K4OsH6 (No. 167) by ML-r2SCAN + SOC -> spin-orbit-induced spin splitting in the conduction band 0 meV